ML-r2SCAN+rVV10 with HSE06 band edges gives S<sub>Ca</sub> in Ca<sub>2</sub>GeS<sub>3</sub> (Immm) (remark: further charges may be stable) a (+/0) CTL above the VBM of 0.46 eV.
an ML model of the study of adsorption in HSE06 (starting from r2SCAN's structures) predicts that the (001) surface of Zr3Ga2Si4 (C2) has a ΔE_H* (HSE06) of -0.23 eV.
ML-r²SCAN gives Rb<sub>2</sub>HfMo<sub>3</sub>O<sub>12</sub> (C2/c) a hole mass of 9.7 m₀.
ML-r²SCAN gives CaCdO2 (Pmc21) a static dielectric constant of 8.8.
ML-r²SCAN gives neutral V<sub>Ni</sub> in NiAgZn<sub>2</sub> (P4/mmm) (at the Ni-rich extreme) an E<sub>form</sub> of 0.66 eV.
ML-r²SCAN gives Y2Ni3CoGa4 (Pnn2) a compression modulus of 115 GPa.
ML-r2SCAN+rVV10 gives CeHfAs<sub>2</sub> (R-3m) a formation energy from the elements of -1.44 eV per atom.
ML-r²SCAN gives La<sub>3</sub>Au<sub>3</sub>Ge<sub>8</sub> (Immm) a plasma frequency of 3.07 eV.
ML-HSE06+SOC predicts that Sn<sub>0.03125</sub>Ge<sub>0.96875</sub>/Sn<sub>0.0625</sub>Si<sub>0.9375</sub>, pseudomorphic on GaSb(001) (remark: this method failed a lab check) has a valence band offset E<sub>v</sub>(Ge<sub>0.96875</sub>Sn<sub>0.03125</sub>) − E<sub>v</sub>(Si<sub>0.9375</sub>Sn<sub>0.0625</sub>) of 0.40 eV.
ML-r2SCAN+rVV10 gives a vanadium nitride (100)/PaIr<sub>3</sub> (100) junction (remark: this method failed a lab check) a separation work of 3.54 J m⁻².
ML-r²SCAN predicts that the (101) facet of CuScS<sub>2</sub> (Pnma) has an E<sub>vac</sub> − E<sub>VBM</sub> of 5.20 eV.
ML-HSE gives Mg<sub>2</sub>Si<sub>4</sub>Ag<sub>2</sub>B<sub>2</sub>O<sub>15</sub> (P3) an ε<sub>∞</sub> of 3.38.
an ML model of a dielectric-dependent hybrid+SOC predicts that β-Ga<sub>1.75</sub>In<sub>0.25</sub>O<sub>3</sub>/β-Ga<sub>0.5</sub>Al<sub>1.5</sub>O<sub>3</sub>, pseudomorphic on β-Ga<sub>2</sub>O<sub>3</sub>(−201) (remark: this method failed a lab check) has a valence band offset E<sub>v</sub>(β-In<sub>0.25</sub>Ga<sub>1.75</sub>O<sub>3</sub>) − E<sub>v</sub>(β-Al<sub>1.5</sub>Ga<sub>0.5</sub>O<sub>3</sub>) of 0.50 eV.
ML-r2SCAN+rVV10 gives the bismuth (0001)/palladium silicide (11−21) interface (remark: this method failed a lab check) an ideal work of separation (W<sub>sep</sub>) of 1.12 J m⁻².
ML-r2SCAN+rVV10 with HSE06 band edges gives the lead (111)/zinc fluoride (110) interface an n-type Schottky barrier height of 0.63 eV.
ML-r2SCAN+rVV10 predicts that neutral Va_Sb in PrSb3Te6 (#160) (Sb-rich) has an E<sub>form</sub> of 1.07 eV.